Estimated by a model fitted to DFT

| compound | functional | remark | work of separation [J/m^2] |
|---|---|---|---|
| BaS3(001) [P-421m] on a RbCaF3(100) [Pm-3m] substrate | surrogate r2SCAN+rVV10 | - | 0.4 |
| BaAg5(11-21) [P6/mmm] on a Pt2Ge3(100) [Pnma] substrate | surrogate r2SCAN+rVV10 | - | 2 |
| Y2BiO2(001) [I4/mmm] on a Nd2O3(0001) [P-3m1] substrate | surrogate r2SCAN+rVV10 | this method failed a lab check: work of separation | 1.4 |
| I4/mcm W5Si3(100) on Pnma Ni2Ge(001) | surrogate r2SCAN+rVV10 | - | 3.6 |
| Pd16S7(110) [I-43m] on a Ga4GeO8(20-1) [C2/m] substrate | surrogate r2SCAN+rVV10 | this method failed a lab check: work of separation | 0.8 |
| MnPt(101) [P4/mmm] on a Cu(110) [Fm-3m] substrate | surrogate r2SCAN+rVV10 | - | 3 |
| interface between Ru(0001) and OsO2(101) | surrogate r2SCAN+rVV10 | this method has passed no lab check, and failed one on pairs that react | 3.3 |
| P42/mnm IrO2(110) on Fm-3m RbBr(110) | surrogate r2SCAN+rVV10 | this method failed a lab check: work of separation | 1 |